At the ML-r2SCAN level, Pt2USi2 (Cmcm, no. 63) shows a plasma energy ħω_p of 2.36 eV.
According to ML-r2SCAN, BaCO3 (Pnma, no. 62) (remark: without LO-TO splitting) has a highest optical phonon frequency at Γ of 1518 cm^-1.
According to ML-r2SCAN+rVV10, amorphous TiO2–ZrO2 (80 mol% TiO2, 20 mol% ZrO2) (remark: a learned potential made the glass) has a Young's modulus of 128 GPa.
At the ML-r2SCAN+rVV10 with HSE06 band edges level, the P63/mmc Tm (10-11)/I4/mmm Ca4Bi2O (001) interface (remark: this method failed a lab check; 4f levels left out) shows an n-type Schottky barrier of 0.08 eV.